Rough figures, taken from calculations and perturbed at random.

The approximate r²SCAN binding energy (positive if they attract) (Al_Ti(-1) + Mg_Ti(0) → Al_Ti–Mg_Ti(-1)) for an aluminum–magnesium defect pair (AlTi–MgTi) in antiferrodistortive strontium titanate (remark: sensitive to the host's soft mode; the perfect host can distort, which the reference lacks; the host may rearrange around Mg_Ti(0)) is about 0.03 eV.
Entry for a beryllium–zirconium defect pair (BeAl–ZrAl) in aluminum nitride (AlN): approximate r²SCAN transition level above valence band (+1/0) = about 0.05 eV.
Approximate r²SCAN (VASP, relaxed) predicts the segregation energy from the bulk for Si$_{0.5}$Ge$_{0.5}$ contacted by amorphous Ti$_{0.50}$(Si,Ge)0.50 (wide sample 1) with S in place of Ge at site 8 of plane 3 (neighboring atoms: 3 Ge, 1 Si) to be -1.50 eV.
Result for P-doped a-Ti$_{0.33}$(Si,Ge)0.67/Si$_{0.5}$Ge$_{0.5}$ contact sample 4 (dopant on Si site 1, plane 3, coordination: 3 Ge + 1 Si), approximate r²SCAN (VASP, relaxed) level, shift of the electron barrier: about -0.3 eV.
Approximate r²SCAN+rVV10 with HSE06 band edges puts the valence offset (film less substrate) for a BaTe$_{2}$(101)/MgB$_{7}$(001) heterostructure at 0.91 eV.
Applied to As for Ge in plane 5 (site 3, with 3 Ge and 1 Si as neighbours) at a contact of amorphous Ti0.50(Si,Ge)0.50 on Si0.5Ge0.5, sample 9, approximate HSE06 (Ansatz, unrelaxed) gives the shift of the electron barrier as -1.0 eV.
As for a Fe$_{2}$O$_{3}$(0001)/cubic GeTe(111) heterostructure, the conduction offset (film less substrate) with approximate r²SCAN+rVV10 with HSE06 band edges comes out at 0.56 eV.
Method: approximate r²SCAN; property: segregation energy (from the interior of In0.5Ga0.5As); structure: Sn in place of Ga or In at the interface of In0.5Ga0.5As on InP(001) (0.72×10¹⁴ per cm²); value: about 0.02 eV.
Applied to crystalline AlOs on top of Al$_{2}$O$_{3}$, with 7 O/nm² at the interface (remark: a learned potential made the glass; doubtful), approximate r²SCAN with HSE06 band edges gives the hole barrier as about 4.29 eV.
The approximate r²SCAN with HSE06 band edges prediction for the hole barrier of InGaAs$_{2}$(110) contacted by PtGe$_{2}$ (remark: this method failed a lab check: a barrier's change between two contacts on one III–V crystal; this method failed a lab check: a barrier's change between two nitrides or other such compounds on Si or Ge) is about 0.37 eV.
